| crystal | functional | remark | result |
|---|---|---|---|
| HfSn contact on Si(001) | ML-r²SCAN | - | energy per unit interface area 0.52 J m⁻² |
| SrTiO3/BaSnO3 on KTaO3(001) | an ML model of a dielectric-dependent hybrid + SOC | this method failed a lab check | band offset CBM(second layer) − CBM(first layer) -0.57 eV |